nickel palladium selenide (NiPd6Se4) (space group P21) | ML-DFT-HSE06 | estimated VBM–CBM gap 0.00 eV
amorphous Si88Fe12 oxide | ML-r2SCAN with HSE06's shift (remark: a learned potential made the glass; this method failed a lab check) | estimated Tauc gap energy ET 5.41 eV